Machine-learning estimates, not calculations

- wurtzite GaN, Ta replacing a Ga atom next to Zn in place of one Ga atom: surrogate HSE06 binding energy (positive if they attract) (Ta_Ga(+2) + Zn_Ga(-1) → Ta_Ga–Zn_Ga(+1)) 1.08 eV
- monoclinic ZrO2, nearest-neighbour pair of Sc on the Zr sublattice and an extra Co atom between lattice sites: surrogate HSE06 E_B (neutral) 3.84 eV
- α-quartz SiO2 [P3221], Cr_i-K_i complex: ML-estimated HSE06 neutral binding energy 2.15 eV
- monoclinic HfO2, Sn-on-Hf substitution in the first coordination shell of substitutional Te on the O site: ML-predicted HSE06 (remark: shallow levels aren't counted) +6/+4 thermodynamic level (from VBM) 0.84 eV
- bulk 2H-WS2, Ti on W's site next to Ti on W's site: surrogate HSE06 (remark: shallow levels aren't counted) charge transition level (-1/-2) below the conduction band minimum 0.95 eV
- cubic BN, Si on B's site next to interstitial F: ML-predicted HSE06 binding energy at E_F = the valence band's top -0.55 eV
- HfSiO4 [I41/amd], Ba on the Hf sublattice adjacent to substitutional Sr on the Si site: ML-HSE06 complex binding energy, Ba_Hf(-2) + Sr_Si(-1) → Ba_Hf–Sr_Si(-3) 0.17 eV
- zinc-blende AlAs [F-43m], Mg_Al-Cl_i complex: estimated HSE06 charge-conserving binding energy for Mg_Al(-1) + Cl_i(+1) → Mg_Al–Cl_i(0) 0.79 eV
- monoclinic Ga2O3, nearest-neighbor pair of strontium substituting for gallium and a Sc_Ga substitution: ML-estimated HSE06 binding energy evaluated at mid-gap 0.05 eV
- zinc-blende InP, nearest-neighbor pair of a missing P atom and O at a P site: ML-estimated HSE06 (remark: shallow levels aren't counted) ε(+2/0) above the valence band maximum 0.74 eV
- Ge-I, complex of Ga at a Ge site and a Pt_Ge substitution: estimated HSE06 (remark: shallow levels aren't counted) transition level for 0/-1 relative to the VBM 0.33 eV
- 4H-SiC [P63mc], nearest-neighbor pair of a Pd_Si substitution and arsenic in place of one silicon atom: ML-estimated HSE06 binding energy associated with As_Si(+1) + Pd_Si(-2) → As_Si–Pd_Si(-1) 0.82 eV
- α-Al2O3, Sn on Al's site next to Zn on Al's site: estimated HSE06 binding energy (positive if they attract) (Fermi level at mid-gap) 0.63 eV
- rutile SnO2 [P42/mnm], substitutional selenium on the oxygen sublattice paired with a N_i interstitial: estimated HSE06 (remark: shallow levels aren't counted) +1/0 ionization level above the VBM 2.08 eV
- zinc-blende GaAs [F-43m], 1NN complex of an empty Ga lattice site with the F interstitial: ML-estimated HSE06 (remark: shallow levels aren't counted) 0/-1 charge-state transition energy above the VBM 0.54 eV
- wurtzite AlN, S substituting for N and Ni at an interstitial site on neighbouring sites: estimated HSE06 binding energy (positive if they attract) (S_N(0) + Ni_i(-1) → S_N–Ni_i(-1)) 0.87 eV
- bulk 2H-WSe2, interstitial K and one K atom in an interstitial position on neighbouring sites: ML-predicted HSE06 binding energy (positive if they attract) (K_i(+1) + K_i(+1) → K_i–K_i(+2)) -0.32 eV
- bixbyite Sc2O3, interstitial O next to substitutional La on the Sc site: ML-predicted HSE06 (remark: shallow levels aren't counted) transition level above valence band (+2/+1) 0.71 eV
- orthorhombic Si2N2O, Y atom occupying a Si site next to a Cu interstitial: surrogate HSE06 binding energy for Y_Si(-1) + Cu_i(-1) → Y_Si–Cu_i(-2) -0.01 eV
- silicon, B at a site normally held by Si directly beside Ag on the Si sublattice: ML-HSE06 (remark: shallow levels aren't counted) ε(+1/0) referenced to the valence band edge 0.08 eV
- InGaZnO4 [P2/m], single Re atom replacing Ga with N at an interstitial site as its nearest neighbour, an ordered alloy: ML-HSE06 (remark: shallow levels aren't counted) +2/+1 thermodynamic level (from VBM) 2.22 eV
- Ni, substitutional Na on the Ni sublattice diffusing with a Ni vacancy, fcc: surrogate r2SCAN migration enthalpy 1.45 eV
- cubic CaF2, complex of Mo substituting for Ca and interstitial F: estimated HSE06 (remark: shallow levels aren't counted) 0/-1 charge-state transition energy above the VBM 6.68 eV
- HfZrO4 [Pc], Li_Zr-Mg_Zr pair, an ordered alloy: estimated HSE06 neutral complex dissociation energy 1.54 eV
- GaSb [F-43m], Ru migration by the interstitial mechanism, zinc-blende, charge 0: ML-r2SCAN activation energy for migration 0.68 eV
- InGaAs2, interstitial B atoms with charge -1, ordered zinc-blende: ML-estimated r2SCAN migration barrier 0.98 eV
- rutile TiO2, Ni interstitial paired with a single C atom replacing O at nearest-neighbour distance: ML-HSE06 binding energy (attraction positive) for C_O(+6) + Ni_i(+1) → C_O–Ni_i(+7) -0.13 eV
- wurtzite BeO, Zr substituting Be and migrating via a Be vacancy in charge state -2: estimated r2SCAN migration energy 2.69 eV
- TiN [Fm-3m], C substituting Ti and migrating via a Ti vacancy, rock-salt: ML-r2SCAN migration barrier 3.45 eV
- beta-Si3N4, Lu on Si's site next to O on N's site: estimated HSE06 energy gain upon Lu_Si(0) + O_N(+1) → Lu_Si–O_N(+1) 1.18 eV
- wurtzite ZnO, Be_Zn-V_Zn complex: ML-predicted HSE06 binding energy (positive if they attract) (Be_Zn(0) + v_Zn(+1) → Be_Zn–v_Zn(+1)) 0.5 eV
- C [Fd-3m], Al in place of one C atom next to a Zn_C substitution: ML-estimated HSE06 complex binding energy with E_F at the valence band's top 3.97 eV